Estimates, from a fitted model

For each compound: ML-estimated bulk modulus [GPa]; ML-estimated enthalpy of formation [eV atom⁻¹]; ML-estimated temperature of fusion [K]
Mg₀.₅Fe₀.₅O is 153 -2.29 2070
Fe0.25Co0.75Te0.92 is 53 -0.19 1088
PdF is 88 -0.97 1015
P4/nmm CdZnAsF is 66 -1.11 1131
Cd₂Sn is 45.9 -0.01 522
CaHfF₆ is 44.6 -4.10 1424
Y₃Sc₆Ti₂Mn₃O₂₁ is 168 -3.47 2002
BeIrO3 is 238 -1.68 1620
NdLuO₃ is 159 -3.83 2515
Fe0.5Zr0.16F3.84 is 12.1 -2.00 320
C₀.₁N₀.₉Zr is 236 -1.85 3211
O8SeTi3 is 110 -2.64 1472
FeAu₂C₄N₄ is 22.2 0.37 618
Ca₂Yb₂Ru₂P₄O₁₉ is 108 -2.72 1582
Mn₂.₈Ga₀.₉₅In₀.₀₅ is 93 -0.17 1337
Hf₅NiMg₃ is 84 -0.16 1367
orthorhombic PBrO (Pmmn) is 11.8 -1.06 412
MgMn3N is 122 -0.40 1482
tetragonal DyGaGe (I4₁md) is 82 -0.71 1444
Cs4Ge6H6Pt6Se17 is 20.8 -0.54 802
Li₃As₁₁ is 31.0 -0.23 806
SiS0.2O1.8 is 43.0 -2.91 1364
Ca2YTaO6 is 150 -3.52 2642
KCr₄FeO₈ is 152 -2.24 1960
Pmc21 HfLa4O8 is 133 -3.84 2614
Ni₂CS₄ is 49.5 -0.23 980
Na₂Mg₂GeC₂O₉ is 79 -2.22 1204
Rb₃NiSeBr₉ is 15.8 -1.10 767
Gd₂Ti₈Si₆Sb₆C₇ is 114 -0.59 1731
FeW₄S₈ is 114 -0.74 1669
Sr₀.₀₁₂Mg₀.₀₆₈Al₂Zn₀.₇₄Fe₀.₁₈O₄ is 212 -3.06 2006
Rb₂Al₂Cr₂O₇ is 86 -2.69 1893